Estimates, from a fitted model

# ML-estimated surface electron affinity [electron-volts]; ML-estimated modulus of compression [GPa]; ML-estimated Debye characteristic temperature [K]; ML-estimated rigidity [GPa]; ML-estimated atomic volume [Å^3]
Ni0.98Pt0.02S0.99 4.24 112 376 52 13.90
Li2CsSb 1.69 16.5 192 11 30.4
Cd2.99Y0.01Sb2 4.05 44.7 146 13 28.3
Na3K4Cs2AsP2 1.08 19.0 187 8 32.6
Si1.03Te0.92O0.08 4.24 28.0 210 16 27.9
OH6NZnBr3 2.50 15.4 200 7.5 15.19
GaNdRb2CsSb3 1.73 18.8 137 9 39.3
RbK2P 1.14 17.6 197 7.8 34.0